Surrogate-model predictions

* Pm3̄m HoHg(110) on P6̄2m Pd₂Si(101̄0): estimated r²SCAN+rVV10 work per unit area to separate the interface into two free surfaces 2.82 J/m^2
* I4/mcm CuAl2(101) on Pm-3m RbAu(110): estimated r²SCAN+rVV10 (remark: this method failed a lab check: work of separation) work per unit area to separate the interface into two free surfaces 1.33 J/m^2
* Pm3̄m TmIn₃(100) on Pnma Co₂Si(100): estimated r²SCAN+rVV10 work per unit area to separate the interface into two free surfaces 3.45 J/m^2
* Fm-3m ThN(111) on R-3m KLaTe2(01-12): estimated r²SCAN+rVV10 (remark: this method failed a lab check: work of separation) work per unit area to separate the interface into two free surfaces 1.08 J/m^2